Machine-learning estimates, not calculations

The Ta_Hf-W_Hf complex in HfO2 (space group Pca21) was studied in estimated HSE06, where its Fermi-level-dependent binding energy at the host's own trapped hole's level equals -0.03 eV. Within ML-HSE06, a complex of Zn substituting for C and the S-on-C substitution at nearest-neighbour separation in 4H-SiC (space group P63mc) is found to have a binding energy of the +1 complex of 1.13 eV.